We study KTeNO3F4, whose ML-estimated mean atomic volume is 15.51 Å³.
SrSm2Mn3Se2O11    ML-estimated average atomic volume    14.06 Å³